# Learned estimates of DFT results (not first-principles results)

[ML-r2SCAN] HfTi6MnZn6Ag2 in P4/mmm: predicted VBM–CBM gap = 0.0 eV
[ML-r²SCAN+rVV10] Ta2PtSe4S2 in C2/m: predicted VBM–CBM gap = 0.0 eV
[ML-r²SCAN+rVV10] Si2Te in Pmmn, no. 59: predicted VBM–CBM gap = 0.0 eV
[ML-r²SCAN+rVV10] cupric telluride in P4/nmm, no. 129: predicted VBM–CBM gap = 0.0 eV
[ML-r2SCAN] CsF6Ga2 in Fd-3m, no. 227: predicted VBM–CBM gap = 0.0 eV
[ML-r2SCAN] MnPd2Ag in P4/mmm: predicted VBM–CBM gap = 0.0 eV
[ML-r2SCAN] O12Rb3Ta4 in Im-3m, no. 229: predicted VBM–CBM gap = 0.0 eV
[ML-r2SCAN] Ho2InRh2Zn in F-43m, no. 216 (remark: 4f levels left out): predicted VBM–CBM gap = 0.0 eV
[ML-r2SCAN] CoSbZr2 in P21/m, no. 11: predicted VBM–CBM gap = 0.0 eV
[ML-r²SCAN+rVV10] NpBr3Cl in Pmma: predicted VBM–CBM gap = 1.2 eV
[ML-r2SCAN] Y2Pd2Au in Cmmm: predicted VBM–CBM gap = 0.0 eV
[ML-r2SCAN] BaNiPt2 in P63/mmc, no. 194: predicted VBM–CBM gap = 0.0 eV
[ML-PBEsol] MgCoRe6N12 in Cm: predicted VBM–CBM gap = 0.0 eV
[ML-r2SCAN] As2O15Ta2Zn5 in P21, no. 4: predicted VBM–CBM gap = 3.0 eV
[ML-r2SCAN] Mg2VAl4As4 in Pm: predicted VBM–CBM gap = 0.0 eV
[ML-r2SCAN] Ba6Sr4Pa5In5O30 in I4/m: predicted VBM–CBM gap = 3.6 eV
[ML-r2SCAN] N5Y4Zr in R-3m, no. 166: predicted VBM–CBM gap = 0.0 eV
[ML-r2SCAN] DyCuZnAl2 in I4mm (remark: 4f levels left out): predicted VBM–CBM gap = 0.0 eV
[ML-r2SCAN] In2La2N in Pmmn, no. 59: predicted VBM–CBM gap = 0.0 eV
[ML-r²SCAN+rVV10] CrHf3Rh2 in P-3m1, no. 164: predicted VBM–CBM gap = 0.0 eV
[ML-r²SCAN+U] F6FePb in C2/m, no. 12: predicted VBM–CBM gap = 0.4 eV
[ML-r2SCAN] BaPd2Ti4 in P4/nmm, no. 129: predicted VBM–CBM gap = 0.0 eV
[ML-r2SCAN] SiSr3Y3 in C2/m, no. 12: predicted VBM–CBM gap = 0.0 eV
[ML-r²SCAN+rVV10] Br5I5Sr2Ti3 in Pm, no. 6: predicted VBM–CBM gap = 0.9 eV